Crystal  Symmetry  Case  Functional  Remark  Result
In0.375Ga0.625P0.125Sb0.875/In0.5625Ga0.4375As0.75Sb0.25 on GaSb(001)  -  -  ML-HSE06+SOC  this method failed a lab check  valence band step from In₀.₅₆₂₅Ga₀.₄₃₇₅As₀.₇₅Sb₀.₂₅ to In₀.₃₇₅Ga₀.₆₂₅P₀.₁₂₅Sb₀.₈₇₅ 0.30 eV
Cmc21 Ge2ON2(110) on P63mc CdSe(10-10)  -  -  ML-r²SCAN+rVV10  this method failed a lab check  interface separation energy 0.80 J/m2
Mg₂MnSnO₆  #146  -  ML-r²SCAN+U and HSE06  -  static εr 12.4
C₇H₁₆N₂O  #18  interstitial bromine atom  an ML model of the study of a defect (r²SCAN, against HSE06's band edges)  further charges may be stable  formation energy of the defect with the Fermi level at mid-gap, under growth conditions that favour it 2.77 eV
Ba₈Li₃LaRh₈F₄₆  #2  -  ML-r2SCAN  -  ε_inf 2.87
CrPtTeO₆  #163  (0001) slab, from the bulk band edges  ML-HSE06  -  ionization potential 7.75 eV
Er2CTe  P63/mmc  (0001) surface  ML-r2SCAN  -  work function Φ 5.04 eV
Ca₃YSb₂  #71  -  ML-r²SCAN+rVV10  -  shear modulus G 29.9 GPa
Gd₃Zr₅O₁₂  #148  -  ML-r2SCAN  -  formation enthalpy -3.47 eV per atom
amorphous N48Si52 at 2.281 g/cm³  -  -  ML-r²SCAN+rVV10  a learned potential made the glass  energy of formation from the elements -0.72 eV per atom
amorphous Sn0.8Hf0.2O1.22N0.52 on GaN  -  -  ML-r²SCAN with hybrid band edges  a learned potential made the glass; this method failed a lab check  conduction band offset (CBO, Sn₀.₈Hf₀.₂O₁.₂₂N₀.₅₂ relative to GaN) -0.60 eV
LuSbBr₃  #147  -  ML-r²SCAN+rVV10  -  effective hole mass 0.86 m0
Ca3Al3Ge2SbO14  P321  Se on Sb's site  ML-HSE06  further charges may be stable  donor level (+1/0) above Ev 3.46 eV
zinc sulfide (110) (F-43m) covered by indium monoselenide (0001) (P-6m2)  -  -  ML-r²SCAN+rVV10 with HSE06 band edges  -  valence band step from ZnS to InSe 1.07 eV
BaLa₃In₂  #6  -  ML-r2SCAN  -  shear modulus G 16.3 GPa
Al₀.₃₇₅Ga₀.₆₂₅As₀.₃₇₅Sb₀.₆₂₅/Zn₀.₁₂₅Mg₀.₈₇₅S₀.₇₅Te₀.₂₅ interface, (001) orientation, at the in-plane lattice constant of InP  -  -  ML-HSE06+SOC  this method failed a lab check  valence band step from Zn₀.₁₂₅Mg₀.₈₇₅S₀.₇₅Te₀.₂₅ to Al₀.₃₇₅Ga₀.₆₂₅As₀.₃₇₅Sb₀.₆₂₅ 1.68 eV
a-SiO₂/(In,Ta)Ox/a-HfO₂ (In:Ta = 50:50 in the interlayer)  -  -  ML-r2SCAN  a learned potential made the glass; this method failed a lab check; the HfO2 is largely crystalline  threshold voltage shift -0.124 V
barium monosilicide/aluminum nitride (000-1)  -  -  ML-r²SCAN with HSE06 band edges  this method failed a lab check  n-type Schottky barrier 3.01 eV
BaHfSi2O7  C2  -  ML-r2SCAN  -  static εr 10.9
FeGeO₃  #15  neutral oxygen vacancy, O-rich conditions  ML-r²SCAN+U  -  E_f 3.42 eV
Ba₆InSi₂  #71  -  ML-r2SCAN  -  formation enthalpy -0.37 eV per atom
KScPbO4  P-1  -  ML-HSE06  -  estimated electronic band gap 3.09 eV
Li₂MgGe  #216  (110) slab  ML-r²SCAN+rVV10  -  ionization potential 3.59 eV
NiGa on AlGaAs2(110)  -  -  ML-r2SCAN  -  interface energy per unit area 1.01 J/m2